Machine-learning estimates, not calculations

{"compound": "4H-SiC", "system": "defect pair of a Be atom occupying a Si lattice site and a Sn atom occupying a C lattice site", "method": "surrogate DFT-HSE06", "E_b for Fermi energy at the valence band edge (isolated defects minus complex) [eV]": 3.54}
{"compound": "C", "space_group": "Fd3̄m", "system": "defect pair of substitutional Sn and Ni at an interstitial site", "method": "estimated DFT-HSE06", "remark": "shallow levels aren't counted", "charge-state transition level (0/−1) referenced to the VBM [eV]": 4.18}
{"compound": "theta-Al₂O₃", "system": "defect pair of a Nb atom occupying an Al lattice site and a Si atom occupying an Al lattice site", "method": "ML-DFT-HSE06", "E_b for Fermi energy at the valence band edge (isolated defects minus complex) [eV]": -0.85}
{"compound": "α-quartz SiO₂", "space_group": "P3₂21", "system": "P hopping between interstitial positions, q = +3", "method": "estimated DFT-r2SCAN", "migration barrier [eV]": 0.97}